According to ML-DFT (r2SCAN), Ni4Ag2Ga7 (space group C2/m) has a bulk modulus B of 125 GPa.